Within ML-r²SCAN+rVV10 with HSE06 band edges, yttrium iodide (0001)/rhombohedral alumina(01-12) is found to have an Ev(YI3) - Ev(Al2O3) of 1.2 eV.
the β-Al0.5Ga1.5O3/β-AlIn0.5Ga0.5O3 heterojunction, (010) orientation, at the in-plane lattice constant of β-AlGaO3 was studied in an ML model of a dielectric-dependent hybrid+SOC (remark: this method failed a lab check), where its Ev(β-Al0.5Ga1.5O3) - Ev(β-AlIn0.5Ga0.5O3) equals 0.0 eV.
Within ML-r²SCAN with HSE06 band edges, Ho replacing Zn in Zn2Si2AsP3 (C2) (optimal growth conditions for forming the defect) (remark: further charges may be stable) is found to have a defect formation enthalpy with the Fermi energy at midgap of 2.4 eV.
Within ML-r2SCAN meta-GGA, glassy Ti24.9Y10.2O65 (remark: a learned potential made the glass) is found to have a static dielectric constant of 27.
a MgY contact to AlGaAs2(110) was studied in ML-r2SCAN meta-GGA, where its interfacial energy equals -1.6 J/m².
Within ML-r2SCAN meta-GGA, Ag4Ga2In8TaSr3 (Cmm2) is found to have a plasma energy of 3.3 eV.
the β-In0.25Ga1.75O3/β-In0.5Ga1.5O3 heterojunction, (010) orientation, at the in-plane lattice constant of β-Al0.25Ga1.75O3 was studied in an ML model of a dielectric-dependent hybrid+SOC (remark: this method failed a lab check), where its Ec(β-In0.5Ga1.5O3) - Ec(β-In0.25Ga1.75O3) equals -0.3 eV.
ScPd2Ga on c-BN(001) was studied in ML-r²SCAN with HSE06 band edges (remark: this method failed a lab check), where its ΦBn equals 3.1 eV.